| Compound | Method | Remark | Conduction band offset of Zn₀.₆₂₅Mg₀.₃₇₅Se with respect to Al₀.₅₆₂₅Ga₀.₄₃₇₅As [eV] |
|---|---|---|---|
| Ga₀.₄₃₇₅Al₀.₅₆₂₅As/Mg₀.₃₇₅Zn₀.₆₂₅Se, pseudomorphic on GaAs(001) | ML-HSE06 + SOC | this method failed a lab check | -0.30 |